Surrogate-model predictions for materials that may not exist (not first-principles results)

[ML-HSE06 with spin–orbit coupling] CdS/In0.3125Al0.6875As0.75Sb0.25 on In0.6875Al0.3125P(001) (remark: this method failed a lab check): valence band offset ΔE_v (positive if lower in In0.3125Al0.6875As0.75Sb0.25) = -1.55 eV